A fitted model's guesses

When Mn2Sb3Mo4Rh3W6 (Pmm2) is calculated with ML-r2SCAN, the interband ε2 (1 eV) is 39.

We ran ML-r2SCAN on Ba2AgAu3In4 (P-4m2) and found that its interband ε2 (1 eV) is 31.

When MgCu6In6 (Immm) is calculated with ML-r2SCAN, the interband ε2 (1 eV) is 58.

We ran ML-r2SCAN on La2Pt3AgSn4 (P-4m2) and found that its interband ε2 (1 eV) is 20.

When HfAu3Pd (C2/m) is calculated with ML-r2SCAN, the interband ε2 (1 eV) is 26.

We ran ML-r2SCAN on ScSn2 (P6222) and found that its interband ε2 (1 eV) is 47.

When Cu5AuSb (P4/mmm) is calculated with ML-r2SCAN, the interband ε2 (1 eV) is 28.

We ran ML-r2SCAN on TiMgRhPd (P4mm) and found that its interband ε2 (1 eV) is 32.

We ran ML-r2SCAN on Mg4Sb3Sn (P4/mmm) and found that its interband ε2 (1 eV) is 7.

When BaRbAgAs2 (C2/m) is calculated with ML-r2SCAN, the interband ε2 (1 eV) is 4.6.

We ran ML-r2SCAN on Mg2Ag9Mo (P4/mmm) and found that its interband ε2 (1 eV) is 48.

When Zr5PdSb4 (P4/mmm) is calculated with ML-r2SCAN, the interband ε2 (1 eV) is 32.